Machine-learned estimates follow: all values approximate what the named method would give, and none is a calculation or measurement. Some random noise has been added.

With exchange and correlation described by surrogate HSE06, the pair binding energy for fluorite CeO2 with Bi at a site normally held by O sitting right next to Se occupying one O site (remark: all defects neutral) is 0.71 eV.
When Ag(111)/orthorhombic perovskite-type LaGaO3(010) with Mg at a coverage of 1 ML between film and substrate (remark: this method failed a lab check: a work of adhesion's change between two substrates) is treated with surrogate r2SCAN+rVV10, the relaxed separation work (lower of the values for leaving the impurity on the film or on the substrate) is 1.74 J/m².
When an interface holding H at 8.6 atoms per nm² between Ir(111) and MoB2(10-14) (rhombohedral MoB2 structure) (remark: this method has passed no lab check, and failed one on pairs that react) is treated with surrogate r2SCAN+rVV10, the relaxed work of separation (cost per unit area of detaching the film, with the impurity on the more favourable face) is 2.3 J/m².
If you need the binding energy for a pair of adjacent defects in monolayer WSe2 comprising the Se monovacancy and Ag occupying one W site (remark: all defects neutral), surrogate HSE06 gives 1.7 eV.
For an interface between Sr5Ge3 (relaxed from COD 8101451) and Si(110) containing As on a host lattice site (remark: an idealized interface), the surrogate r2SCAN interfacial segregation energy is -1.4 eV.
In this work, the defect-pair binding energy for the Te-on-Se substitution and a single N interstitial on neighbouring sites in zinc-blende ZnSe (remark: all defects neutral) at the surrogate HSE06 level is 0.53 eV.
Going by surrogate HSE06, the association energy (energy released on pairing, with all species neutral) for F at a site normally held by Sb next to interstitial Au in GaSb should be 2.6 eV.
The surrogate HSE06 number for the pair binding energy of Cl at a site normally held by C immediately neighbouring Ti substituting for Si in SiC (P63mc) (remark: all defects neutral) is 1.4 eV.
In the surrogate r2SCAN+rVV10 description of the Mg(0001)/rock salt-type TiC(001) junction incorporating a sheet density of 5.8e14 Ti atoms per cm² (remark: this method has passed no lab check, and failed one on pairs that react), the relaxed film-substrate work of separation is 1.61 J/m².
The surrogate HSE06 pair binding strength (energy by which the neutral pair lies below its separate neutral constituents) for F on the Se sublattice directly beside an empty Se lattice site in monolayer MoSe2 is 0.79 eV.
